Neural-network predictions for real and hypothetical materials

crystal	functional	remark	density [g/cm³]
a-Fe<sub>72</sub>B<sub>23</sub>Zr<sub>5</sub>	ML-r²SCAN	a learned potential made the glass	7.24
glassy 72Ta<sub>2</sub>O<sub>5</sub>-24P<sub>2</sub>O<sub>5</sub>-4K<sub>2</sub>O (mol%)	ML-r2SCAN+rVV10	a learned potential made the glass	6.06
glassy 45HfO<sub>2</sub>-19.4Al<sub>2</sub>O<sub>3</sub>-19.4Nb<sub>2</sub>O<sub>5</sub>-16.3Sc<sub>2</sub>O<sub>3</sub> (mol%)	ML-r2SCAN+rVV10	a learned potential made the glass	5.74
glassy 81.9ZnO-6.4In<sub>2</sub>O<sub>3</sub>-11.7SiO<sub>2</sub> (mol%)	ML-r2SCAN+rVV10	a learned potential made the glass	5.34